Estimates from a network trained on simulations for real and hypothetical materials.

Task: estimate the ML-r2SCAN result for Ba₂Ga₅As₅ [No. 156].
Answer: bulk modulus B 56 GPa